Estimated by a model fitted to DFT

Task: estimate the ML-r2SCAN result for Se_i(+6) in Hf0.5Zr0.5O2 in hafnia's polar orthorhombic form, with Hf and Zr in alternate (001) planes.
Answer: energy barrier for diffusion (excluding formation) 2.69 eV

Task: estimate the surrogate HSE06 result for a single I atom replacing Si with the Mg_C substitutional defect as its nearest neighbour in 4H-SiC (P63mc) (remark: shallow levels aren't counted).
Answer: ε(+3/+2) referenced to the valence band edge 0.34 eV

Q: What does estimated HSE06 give for the Mn_i defect with the Cd-on-In substitution as its nearest neighbour in bixbyite In2O3 (Ia-3) (remark: shallow levels aren't counted)?
A: The distance of the +1/0 level below the conduction band is 0.14 eV.

Q: What does ML-predicted HSE06 give for interstitial W [+2] in β-Ga2O3?
A: The hopping barrier for long-range diffusion is 1.34 eV.

Task: estimate the ML-r2SCAN result for I interstitial, q = -1 in GeO2 (α-quartz).
Answer: migration enthalpy 0.34 eV

Q: What does estimated HSE06 give for the F monovacancy paired with one Ti atom in place of a host Ca atom at nearest-neighbour distance in CaF2 (Fm-3m)?
A: The fixed-charge binding energy for Ti_Ca(-1) + v_F(-1) → Ti_Ca–v_F(-2) is 0.19 eV.

Q: What does surrogate HSE06 give for a nearest-neighbor pair of interstitial Co and Au on the Si site in silicon?
A: The binding energy for E_F pinned at mid-gap is 0.93 eV.

Task: estimate the ML-HSE06 result for Al on Cu's site next to interstitial Co in cuprite Cu2O.
Answer: binding energy of the pair in charge state +1 0.41 eV